Machine-learning estimates, not calculations

| crystal | method | ideal work of separation (W_sep) [J m⁻²] |
|---|---|---|
| Pm-3m YAg(111) on I4/mmm MoSi2(110) | ML-r2SCAN+rVV10 | 2.48 |